Machine-learning estimates for real and hypothetical materials (not first-principles results).

ML-HSE predicts that CuZn2SeO6 [P1] has an estimated minimum vertical gap between the valence and conduction bands of 3.17 eV.
ML-r²SCAN gives Ge₆SiSe₂ [I4mm] a resistivity × MFP, worst axis of 413 ×10⁻¹⁶ Ω m².